Surrogate-model predictions for known or invented materials.

TiCoIr6 (space group P4/mmm) was studied in ML-r²SCAN, where its unscreened plasma frequency equals 4.68 eV.
Zn3Ga2Ir6Rh15 (space group Immm) was studied in ML-r²SCAN, where its unscreened plasma frequency equals 3.57 eV.
HfZr2AuN (space group P4/mmm) was studied in ML-r²SCAN, where its unscreened plasma frequency equals 3.77 eV.
(O2)Zn2F5 (space group Cmmm) was studied in ML-r²SCAN, where its unscreened plasma frequency equals 1.05 eV.
Fe2PSe3 (space group Pm) was studied in ML-r²SCAN, where its unscreened plasma frequency equals 1.28 eV.
NbNi2Mg (space group Cmcm) was studied in ML-r²SCAN, where its unscreened plasma frequency equals 3.51 eV.
Rh2Ir (space group R-3m) was studied in ML-r²SCAN, where its unscreened plasma frequency equals 8.71 eV.
Within ML-r²SCAN, Zr2NiGa8 (space group P4/mmm) is found to have an unscreened plasma frequency of 5.09 eV.